Approximate values from a learned model for known or invented materials (not simulated directly)

Within ML-DFT (r2SCAN), the (118) surface plane of ordered Zn0.6Cd0.4S (space group No. 119) is found to have a surface energy σ of 0.54 J/m2.

Within ML-DFT (r2SCAN), the (011) surface plane of PtHfSb (space group No. 62) is found to have a surface energy σ of 0.81 J/m2.

The (20-25) surface plane of RuTi (space group No. 166) was studied in ML-DFT (r2SCAN), where its surface energy σ equals 2.88 J/m2.

The (10-13) surface of ZrCu2 (space group P6/mmm) was studied in ML-DFT (r2SCAN), where its surface energy σ equals 1.83 J/m2.